ML-RPBE gives the GeOTh(101) surface (P4/nmm) a DFT (RPBE) adsorption energy for C* of 3.02 eV. ML-r2SCAN+rVV10 gives Ba₂CaWO₆(001)/Bi₂SiO₅(100) (remark: this method failed a lab check) a work per unit area to separate the interface into two free surfaces of 1.83 J/m2. ML-r2SCAN with HSE06 band edges gives C replacing P in P₂Sr (P2₁/c) (in the growth that favours it most) (remark: further charges may be stable) a formation energy for E_F in the middle of the band gap of 2.28 eV. ML-r2SCAN+rVV10 gives WSeO (P-3m1) (at 300 K) a κ_L (isotopically pure) of 67 W/m-K. ML-r2SCAN+rVV10 predicts that InHf4Te8 (R-3m) has a bulk modulus K of 25.6 GPa. ML-r2SCAN gives AlErZn (P6₃/mmc) a plasma frequency of 4.70 eV. ML-r2SCAN+rVV10 predicts that TaN(101̄1) [P6̄2m]/AgInS₂(101) (remark: this method failed a lab check) has a work per unit area to separate the interface into two free surfaces of 1.77 J/m2. ML-HSE06 gives C replacing Bi in Bi₁₆S₂₁Te₃ (P3̄) (remark: further charges may be stable) a charge-state transition level (0/-) referenced to the VBM of 0.50 eV.